Neural-network predictions for known or invented materials

Sc4Re3In [Im-3m] by ML-DFT (r2SCAN) -> total magnetic moment per atom 0.001 μB per atom
monoclinic Pd<sub>2</sub>VAs<sub>6</sub> [C2/m] by ML-r2SCAN+rVV10 -> atomic volume 18.2 Å^3/atom